Values estimated by a neural network for real and hypothetical materials (not simulated directly):

## RbCsS in Pnma, evaluated at temperature T = 300 K
ML-r2SCAN+rVV10 results
percentage contribution of tunneling to thermal conductivity: 19.4

## KY3In2Se6 in C2/m, at 300 K
ML-r2SCAN meta-GGA results
percentage contribution of tunneling to thermal conductivity: 20.8

## BaCaGaGeN in P21/m, at 300 K
ML-r2SCAN+rVV10 results
percentage contribution of tunneling to thermal conductivity: 3.7

## MnF$_2$ in P4$_2$/mnm, evaluated at temperature T = 300 K
ML-r2SCAN meta-GGA results
percentage contribution of tunneling to thermal conductivity: 6.4

## Rb$_3$Y$_3$Al$_2$Se$_6$S$_2$ in P-1, evaluated at temperature T = 300 K
ML-r2SCAN+rVV10 results
percentage contribution of tunneling to thermal conductivity: 10.3

## LiCuMnGeBr$_4$ in I-4, evaluated at temperature T = 300 K
ML-r2SCAN+rVV10 results
percentage contribution of tunneling to thermal conductivity: 19.2

## Cu$_2$Ga$_6$O$_5$(BO$_3$)$_4$ in Cm, evaluated at temperature T = 300 K
ML-r2SCAN meta-GGA results
percentage contribution of tunneling to thermal conductivity: 22.6

## Ru2TiGe in Fm-3m, at 300 K
ML-r2SCAN meta-GGA results
percentage contribution of tunneling to thermal conductivity: 0.4

## CdTe in P6$_3$mc, evaluated at temperature T = 300 K
ML-r2SCAN+rVV10 results
percentage contribution of tunneling to thermal conductivity: 1.9

## Hf$_2$SeO$_3$ in P-3m1, evaluated at temperature T = 300 K
ML-r2SCAN+rVV10 results
percentage contribution of tunneling to thermal conductivity: 2.9

## LaYCo$_2$O$_6$ in Pmc2$_1$, evaluated at temperature T = 300 K
ML-r2SCAN+U results
percentage contribution of tunneling to thermal conductivity: 6.6

## cesium ruthenium fluoride Cs2RuF6 in P42/mnm, No. 136, temperature: 300 K
ML-r2SCAN meta-GGA results
percentage contribution of tunneling to thermal conductivity: 28.5

## Na$_2$NHSO$_3$ in P-1, evaluated at temperature T = 300 K
ML-r2SCAN meta-GGA results
percentage contribution of tunneling to thermal conductivity: 32.3

## Cs$_2$KMoF$_6$ in Fm-3m, evaluated at temperature T = 300 K
ML-r2SCAN+U results
percentage contribution of tunneling to thermal conductivity: 22.3

## BaTlScTe3 in Cmcm, at 300 K
ML-r2SCAN+rVV10 results
percentage contribution of tunneling to thermal conductivity: 16.4

## CdNi$_4$O$_5$ in Immm, evaluated at temperature T = 300 K
ML-r2SCAN+U results
percentage contribution of tunneling to thermal conductivity: 3.6

## AcGaN$_2$ in I-42d, evaluated at temperature T = 300 K
ML-r2SCAN meta-GGA results
percentage contribution of tunneling to thermal conductivity: 5.2

## CsK2SbO3 in P1, at 300 K
ML-r2SCAN+rVV10 results
percentage contribution of tunneling to thermal conductivity: 24.9

## RaCrO$_4$ in P2$_1$/c, evaluated at temperature T = 300 K
ML-r2SCAN meta-GGA results
percentage contribution of tunneling to thermal conductivity: 26.1

## ordered Ba$_{0.5}$Sr$_{0.25}$Ca$_{0.25}$Te in P2/m, evaluated at temperature T = 300 K
ML-r2SCAN+rVV10 results
percentage contribution of tunneling to thermal conductivity: 3.1

## Al2TiO5 in P-1, at 300 K
ML-r2SCAN meta-GGA results
percentage contribution of tunneling to thermal conductivity: 5.7

## CaSrSi in Pnma, evaluated at temperature T = 300 K
ML-r2SCAN meta-GGA results
percentage contribution of tunneling to thermal conductivity: 7.5

## Ca$_6$SnPo$_3$O$_{12}$ in P4$_2$/mbc, evaluated at temperature T = 300 K
ML-r2SCAN meta-GGA results
percentage contribution of tunneling to thermal conductivity: 14.0

## NaAlMo$_2$O$_8$ in C2/c, evaluated at temperature T = 300 K
ML-r2SCAN meta-GGA results
percentage contribution of tunneling to thermal conductivity: 32.2

## Na4SnMo6Se10 in Cc, at 300 K
ML-r2SCAN+rVV10 results
percentage contribution of tunneling to thermal conductivity: 27.6

## MgB$_2$C$_2$ in Cmce, evaluated at temperature T = 300 K
ML-r2SCAN meta-GGA results
percentage contribution of tunneling to thermal conductivity: 2.0

## Ag2In2Se3Te in C2, at 300 K
ML-r2SCAN meta-GGA results
percentage contribution of tunneling to thermal conductivity: 20.8

## Lu2GeO5 in Cmcm, at 300 K
ML-r2SCAN meta-GGA results
percentage contribution of tunneling to thermal conductivity: 4.5

## Ca$_3$MgTe$_4$ in P321, evaluated at temperature T = 300 K
ML-r2SCAN meta-GGA results
percentage contribution of tunneling to thermal conductivity: 11.4

## BiMnWO$_6$ in Cc, evaluated at temperature T = 300 K
ML-r2SCAN+U results
percentage contribution of tunneling to thermal conductivity: 26.6

## SrAgScTe3 in P21/m, at 300 K
ML-r2SCAN meta-GGA results
percentage contribution of tunneling to thermal conductivity: 13.3

## SbO(VO$_4$) in C2/c, evaluated at temperature T = 300 K
ML-r2SCAN meta-GGA results
percentage contribution of tunneling to thermal conductivity: 7.1